Estimates, from a fitted model

For each compound: ML-estimated highest phonon frequency ω_max [cm-1]; ML-estimated formation enthalpy [eV atom⁻¹]; ML-estimated volume per atom [Å³]; ML-estimated compression modulus [GPa]; ML-estimated hardness [GPa]
YH1.96Ta0.004N0.016: 1182 -0.77 11.80 81 3.8
CuF6Ge: 697 -2.4 12.22 24.5 3.4
Br3FeO9: 890 -0.25 14.77 33.0 2.6
AlLi5Te4: 395 -1.0 25.0 26.8 1.5
NaTa(SiS3)3 [P-6c2]: 639 -0.9 23.4 25.9 2.6
Ge3NaO9Sb: 969 -1.9 13.22 77 5.6
BiCoO4Sr: 669 -1.9 14.20 79 4.7
CoSiTe: 435 -0.29 17.10 111 7.9
BaFeLaSe4: 255 -1.7 27.9 39.8 2.0
Ca2IKO6: 718 -2.0 14.55 79 3.5
Na2.68Mn3Ni0.32O8: 702 -1.9 11.15 90 5.2
BaMgO5Y2: 673 -3.5 13.98 124 9
MnMoO6Y2: 678 -3.0 12.13 152 9
Rb2BiBr5: 173 -1.4 36.7 11.8 0.43
Br6K2Pd: 258 -1.1 30.1 16.2 0.79
Cu2F2O3Se: 837 -1.2 12.54 57 3.4